According to an ML model of the study of adsorption in HSE06+D4 (starting from r²SCAN's structures), the (1 1 1) surface of tetragonal Mn4 Pd1 Zr5 in P4/mmm, #123 has an adsorption energy of O by HSE06+D4 of -3.0 eV.

At the ML-RPBE level, the (100) surface of Hf2MnOs in Fm-3m shows an adsorption energy of H by RPBE of -0.7 eV.

At the ML model of the study of adsorption in HSE06+D4 (starting from r²SCAN's structures) level, the (1 0 0) surface of cubic Bi1 Cu1 Se1 in P2₁3, #198 shows an adsorption energy of N by HSE06+D4 of 2.0 eV.

At the ML model of the study of adsorption in HSE06 (starting from r²SCAN+rVV10's structures) level, the (11-22) surface of Zn18GaCu6Ni3Pd4 in P-6m2 shows an adsorption energy of O by HSE06 of 0.3 eV.

At the ML-RPBE level, the (1 0 1) surface of tetragonal Co4 Fe1 Hf2 Sb1 in I4/mmm, #139 shows an adsorption energy of O by RPBE of -1.6 eV.

At the ML-RPBE level, the (1 0 5) surface of tetragonal Ag2 Ni1 Pt7 in I4/mmm, #139 shows an adsorption energy of Cl by RPBE of -0.6 eV.

According to an ML model of the study of adsorption in HSE06+D4 (starting from r²SCAN's structures), the (1 1 1) surface of cubic Mg1 Ru1 Sm4 in F-43m, #216 has an adsorption energy of H by HSE06+D4 of -1.2 eV.

At the ML model of the study of adsorption in HSE06 (starting from r²SCAN's structures) level, the (1 1 0) surface of cubic Li1 Sc2 Sn1 in Fm-3m, #225 shows an adsorption energy of OH by HSE06 of -2.6 eV.

At the ML-r²SCAN level, the (10-12) surface of trigonal Al2 C1 Ti2 in P-3m1, #164 shows an adsorption energy of H by r2SCAN of -0.8 eV.

At the ML-r²SCAN level, the (0 0 1) surface of monoclinic Mn9 Pd10 Si8 in Cm, #8 shows an adsorption energy of NH3 by r2SCAN of -1.0 eV.

According to ML-RPBE, the (112) surface of USeGa3 in I-4m2 has an adsorption energy of Cl by RPBE of -1.5 eV.

At the ML-r²SCAN level, the (2 1 1) surface of cubic Ga4 Ni4 Y3 in I-43m, #217 shows an adsorption energy of OH by r2SCAN of -2.2 eV.

According to an ML model of the study of adsorption in HSE06 (starting from r²SCAN's structures), the (0 1 0) surface of triclinic O7 Sr2 V2 in P-1, #2 has an adsorption energy of NH3 by HSE06 of -0.8 eV.

According to ML-RPBE, the (001) surface of Ni4Pb3Si in Pmmn has an adsorption energy of OH by RPBE of 0.5 eV.

According to ML-RPBE, the (0 1 0) surface of orthorhombic Au2 Mn3 Pd3 in Cmmm, #65 has an adsorption energy of S by RPBE of -0.8 eV.

According to ML-RPBE, the (0 0 1) surface of orthorhombic Au1 Na1 Se1 in Pnma, #62 has an adsorption energy of O by RPBE of 2.0 eV.

According to an ML model of the study of adsorption in HSE06 (starting from r²SCAN's structures), the (201) surface of V2ReCo in P42/mmc has an adsorption energy of CH3 by HSE06 of -0.3 eV.

According to an ML model of the study of adsorption in HSE06+D4 (starting from r²SCAN+rVV10's structures), the (112) surface of Ba8AgP5 in P2221 has an adsorption energy of S by HSE06+D4 of -2.4 eV.

According to ML-RPBE, the (2 1 1) surface of tetragonal Bi4 Te1 Y5 in I4/mmm, #139 has an adsorption energy of N by RPBE of 0.1 eV.

According to ML-RPBE, the (1 1 2) surface of tetragonal As1 Cu1 Ge1 Zr1 in P4/nmm, #129 has an adsorption energy of N by RPBE of 0.1 eV.

According to ML-RPBE, the (1 0 1) surface of orthorhombic Cu1 Ge1 Ta1 in Pnma, #62 has an adsorption energy of O by RPBE of -1.4 eV.

At the ML model of the study of adsorption in HSE06+D4 (starting from r²SCAN's structures) level, the (0 1 1) surface of orthorhombic Nb1 Pt2 in Immm, #71 shows an adsorption energy of H by HSE06+D4 of -0.7 eV.

At the ML-RPBE level, the (100) surface of Ba2La2Y8Ga3Ag16 in Cm shows an adsorption energy of H by RPBE of -0.5 eV.

At the ML-RPBE level, the (0001) surface of Ti3Ni3PtAlGe4 in R3m shows an adsorption energy of H by RPBE of -0.3 eV.